formula; symmetry; case; theory; result
AgRh4Hf3; R-3m; -; ML-r2SCAN meta-GGA; ρ·λ 14 ×10⁻¹⁶ Ω m²
GaPd4Ti2Si; Amm2; -; ML-r2SCAN meta-GGA; interband part of Im ε(ω) at a photon energy of 1.25 eV 31
AlCo5O8; R-3m; -; ML-r2SCAN+U shifted to the HSE06 gap; RI at 589 nm (polarization ⊥ c) 2.4
MgTi4(AsO4)6; R-3; at 300 K; ML-r2SCAN meta-GGA; specific-heat-weighted anharmonic phonon linewidth in percent of frequency 2.5